Predictions of a model fitted to DFT for known or invented materials (not calculations)

ML-DFT-r2SCAN run on La₈RuSc₅ (space group I4̄) finished: ρλ along the most favorable axis = 29 ×10⁻¹⁶ Ω m²
ML-DFT-r2SCAN run on Sr₃Pt₄Si₂ (space group C2/m) finished: ρλ along the most favorable axis = 13 ×10⁻¹⁶ Ω m²
ML-DFT-r2SCAN run on Zn₃Ag (space group Pmmm) finished: ρλ along the most favorable axis = 8 ×10⁻¹⁶ Ω m²
ML-DFT-r2SCAN run on Ag₂Au₄Zn₉ (space group P3̄m1) finished: ρλ along the most favorable axis = 11 ×10⁻¹⁶ Ω m²
ML-DFT-r2SCAN run on TiHf2Ga (space group P4/mmm) finished: ρλ along the most favorable axis = 14 ×10⁻¹⁶ Ω m²
ML-DFT-r2SCAN run on Mn2InAuN (space group P4/mmm) finished: ρλ along the most favorable axis = 19 ×10⁻¹⁶ Ω m²
ML-DFT-r2SCAN run on Ta₃AsI₃ (space group P6₃/m) finished: ρλ along the most favorable axis = 21 ×10⁻¹⁶ Ω m²
ML-DFT-r2SCAN run on Pt₆CuGa₂ (space group P4₂/mnm) finished: ρλ along the most favorable axis = 12 ×10⁻¹⁶ Ω m²
ML-DFT-r2SCAN run on Au3Ag (space group P63/mmc) finished: ρλ along the most favorable axis = 9 ×10⁻¹⁶ Ω m²
ML-DFT-r2SCAN run on ZrRu₅Ag₇ (space group Imm2) finished: ρλ along the most favorable axis = 13 ×10⁻¹⁶ Ω m²
ML-r²SCAN+rVV10 run on Co₄TcS₁₀ (space group Cm) finished: ρλ along the most favorable axis = 43 ×10⁻¹⁶ Ω m²
ML-DFT-r2SCAN run on La2NbIr4Ge3 (space group P-4m2) finished: ρλ along the most favorable axis = 20 ×10⁻¹⁶ Ω m²
ML-DFT-r2SCAN run on Zr₃PtZn₄ (space group R3̄m) finished: ρλ along the most favorable axis = 24 ×10⁻¹⁶ Ω m²
ML-DFT-r2SCAN run on Zr3Rh2Ga4 (space group P-6) finished: ρλ along the most favorable axis = 14 ×10⁻¹⁶ Ω m²
ML-DFT-r2SCAN run on La₁₀Ga₅Sn₈Rh₅ (space group P4/mmm) finished: ρλ along the most favorable axis = 26 ×10⁻¹⁶ Ω m²
ML-DFT-r2SCAN run on Pd₂HfSe (space group P6̄m2) finished: ρλ along the most favorable axis = 25 ×10⁻¹⁶ Ω m²
ML-DFT-r2SCAN run on Ca₃UAl₃Ge₂ (space group P6̄2m) finished: ρλ along the most favorable axis = 41 ×10⁻¹⁶ Ω m²
ML-DFT-r2SCAN run on HfCr₆Ge₆ (space group Amm2) finished: ρλ along the most favorable axis = 28 ×10⁻¹⁶ Ω m²
ML-DFT-r2SCAN run on Y₄Mg₃Au₂ (space group P2/m) finished: ρλ along the most favorable axis = 16 ×10⁻¹⁶ Ω m²
ML-DFT-r2SCAN run on Ti₃Rh₄Cu (space group R3̄m) finished: ρλ along the most favorable axis = 15 ×10⁻¹⁶ Ω m²
ML-DFT-r2SCAN run on Ir₃Cd (space group Pmmm) finished: ρλ along the most favorable axis = 6.0 ×10⁻¹⁶ Ω m²
ML-DFT-r2SCAN run on CaOs2 (space group I41/amd) finished: ρλ along the most favorable axis = 10 ×10⁻¹⁶ Ω m²
ML-DFT-r2SCAN run on Ba3Y3Ag2Ir (space group Pm) finished: ρλ along the most favorable axis = 30 ×10⁻¹⁶ Ω m²
ML-DFT-r2SCAN run on Ga₃In (space group Fmm2) finished: ρλ along the most favorable axis = 7 ×10⁻¹⁶ Ω m²